Sc4Zn3Ga (R-3m) by ML-r2SCAN → imaginary part of the interband dielectric function at 3 eV 13.4
As7 Au6 Ba6 Pd1 Sr3 (P-3) by ML-r²SCAN+rVV10 → imaginary part of the interband dielectric function at 3 eV 9.1
La4Au3Sn (Pmm2) by ML-r2SCAN → imaginary part of the interband dielectric function at 3 eV 7.11
Ag1 In4 Pt1 (P4/mmm) by ML-r2SCAN → imaginary part of the interband dielectric function at 3 eV 11.2
ordered Mg2Zn3Al0.4Ga1.6 (Pm-3) by ML-r2SCAN → imaginary part of the interband dielectric function at 3 eV 13.6
Ba1 Bi2 Ca4 Pt2 Zn4 (P-3m1) by ML-r2SCAN → imaginary part of the interband dielectric function at 3 eV 11.3
Au1 Nb3 Ru16 Sn3 W9 (P3m1) by ML-r2SCAN → imaginary part of the interband dielectric function at 3 eV 28.3
Sr2YCu2 (P4/mbm) by ML-r2SCAN → imaginary part of the interband dielectric function at 3 eV 6.38